amorphous Si44Ge7Ga49 by ML-r²SCAN+rVV10 (remark: a learned potential made the glass) => formation energy 0.2 eV/atom